Values estimated by a neural network for possibly hypothetical materials (not first-principles results)

At the ML-HSE06 hybrid DFT level, CsZnPO4 (Pna21) shows an estimated band gap of 5.97 eV. At the ML-RPBE level, the (100) surface of Zr7P8 (Fm-3m) shows an adsorption energy of N by RPBE of 0.07 eV. At the ML-r2SCAN+rVV10 with HSE06 band edges level, P-3m1 SrMg2Sb2(10-11) on P63mc ZnO(10-10), fit 3 shows a valence offset (film less substrate) of 2.46 eV. According to ML-r2SCAN+rVV10, a film of DyH2(111) [Fm-3m] on MgO(100) [Fm-3m] (remark: this method failed a lab check) has a work of separation of 0.62 J/m². At the ML-r2SCAN with HSE06 band edges level, a chlorine-for-oxygen substitution in RhTaO4 (P-421m) (remark: further charges may be stable) shows a transition level above valence band (+1/0) of 2.30 eV. According to an ML model of an optimally tuned hybrid with spin-orbit coupling, KVMoO6 (Cm) has an estimated band gap of 4.57 eV. At the ML-r2SCAN meta-GGA level, La2AcS3 (P-3m1) shows a shear modulus of 38.1 GPa. According to ML-r2SCAN+rVV10, single-layer PdSe2 on a W(110) electrode has a unrelaxed work of separation of 4.88 J/m². According to ML-HSE06 hybrid DFT, Pa2In2Po3GeO16 (P1) has an estimated band gap of 3.97 eV. According to ML-r2SCAN+rVV10, Ba3Be3Se4S2 (Fd-3m) has a bulk modulus of 48.7 GPa. At the ML-r2SCAN meta-GGA level, Ra2Mg17 (10-14) (R-3m) shows a surface energy of 0.69 J/m2. According to ML-r2SCAN meta-GGA, Ta3N5 (Imm2) (temp. 300 K) has an isotopically pure lattice thermal conductivity of 17.9 W/(m K). At the ML-r2SCAN+rVV10 level, Fm-3m Al(100) on Pm-3n Nb3Au(100) (remark: this method failed a lab check) shows a work of separation of 3.67 J/m². According to ML-r2SCAN meta-GGA, La4Mg3Te2O14 (C2/c) (at 300 K) has an isotopically pure lattice thermal conductivity of 2.74 W/(m K). According to ML-r2SCAN meta-GGA, Ag2SiS3 (130) (Cmc21) (from the bulk band edges) has an ionization potential of 5.94 eV. According to ML-r2SCAN+rVV10, 62.9ZnO·14.3Ga2O3·22.9SnO2 glass (remark: a learned potential made the glass) has a formation energy of -1.73 eV/atom.